To the reader: each result here is what a machine-learned model estimates the named functional would give, not a calculation or measurement. Some random noise has been added.

We consider Ir(001)/B-type pentoxide-type Ta2O5(110) with B at an areal density of 4.1 nm^-2 between film and substrate (remark: not checked against measurements), for which the surrogate r²SCAN impurity-modified work of separation is 0.9 J/m².
The surrogate r²SCAN+rVV10 data give the work of adhesion (energy per area to part the interface into relaxed surfaces, leaving the impurity where the energy is lower) for an interface holding 13.3 atoms/nm² of S between Sn(100) and Ta-ended ε-Fe2N-type Ta2N(0001) (remark: this method has passed no lab check, and failed one on pairs that react) as 0.7 J/m².
For the Cr(110)/Ta-ended TaN(0001) (tungsten carbide type) interface with 13.5 atoms/nm² of N (remark: this method has passed no lab check, and failed one on pairs that react), the impurity-modified work of separation at the surrogate r²SCAN+rVV10 level of theory is 3.6 J/m².
In this work, the work of separation (relaxed, with the impurity staying on whichever surface gives the lower energy) for Ta(110) on Ti-ended 211 MAX-type Ti2AlN(0001) with Al at 0.40 monolayer coverage between them (remark: this method has passed no lab check, and failed one on pairs that react) at the surrogate r²SCAN+rVV10 level is 3.4 J/m².
The surrogate r²SCAN value of the separation energy per unit area (after relaxation, impurity kept on the side that minimizes the energy) for Cu(001) on ZrO2-ended cubic perovskite-type BaZrO3(001) with Cl at 4.5 atoms per nm² trapped beneath the film (remark: not checked against measurements) is 0.2 J/m².
Method: surrogate r²SCAN+rVV10; property: relaxed work of adhesion; structure: fluorite-type CaF2(111) coated with Ti(0001), with C at an areal density of 6.7 nm^-2 at the boundary (remark: this method failed a lab check: a work of adhesion's change between two substrates); value: about 0.7 J/m².
For the interface between Re(0001) and monoclinic tungsten trioxide-type WO3(010) containing Cl at a coverage of 1/2 ML (remark: not checked against measurements), the surrogate r²SCAN relaxed separation energy per unit area is about 0.1 J/m².
Surrogate r²SCAN+rVV10 | a layer of CoAl(110) on a substrate of Mo-ended A15-type Mo3Si(001) with 0.17 ML of O sandwiched between them (remark: this method has passed no lab check, and failed one on pairs that react) | relaxed interfacial work of separation | about 3.1 J/m²
This section concerns an overlayer of Cu(001) on anti-anatase-type Mo2N(001) with 6.7e14 atoms/cm² of N at the buried interface (remark: this method has passed no lab check, and failed one on pairs that react), whose interfacial work of separation (both surfaces relaxed, impurity retained by the one that binds it more strongly) in surrogate r²SCAN+rVV10 is 1.51 J/m².
